P4/mmm CoPt(101)/P-3m1 Ba5Ta4O15(0001) Schottky contact; ML-r2SCAN+rVV10 with HSE06 band edges (remark: this method failed a lab check); electron Schottky barrier: 0.80 eV
P-6m2 LiPd(10-11) on I23 Bi12SiO20(110); ML-r2SCAN+rVV10 with HSE06 band edges (remark: this method failed a lab check); electron Schottky barrier: 0.84 eV
P-3m1 Ag2F(10-10)/4H SiC(10-10) Schottky contact; ML-r2SCAN+rVV10 with HSE06 band edges (remark: this method failed a lab check); electron Schottky barrier: 2.19 eV
P-6m2 MoP(10-11)/P4mm PbTiO3(210) Schottky contact; ML-r2SCAN+rVV10 with HSE06 band edges (remark: this method failed a lab check); electron Schottky barrier: 0.77 eV
Pm-3m RuAl(100)/6H SiC(10-10) Schottky contact; ML-r2SCAN+rVV10 with HSE06 band edges (remark: this method failed a lab check); electron Schottky barrier: 1.56 eV
P-3m1 SiTe2(10-10) on Fd-3m Si(110); ML-r2SCAN+rVV10 with HSE06 band edges (remark: this method failed a lab check); electron Schottky barrier: 0.46 eV
Fm-3m Ca(100) on Fm-3m SrS(100); ML-r2SCAN+rVV10 with HSE06 band edges (remark: this method failed a lab check); electron Schottky barrier: 0.14 eV
P6_3/mmc Pt2B(0001)/P-3m1 Ge2Sb2Te5(0001) Schottky contact; ML-r2SCAN+rVV10 with HSE06 band edges (remark: this method failed a lab check); electron Schottky barrier: 0.08 eV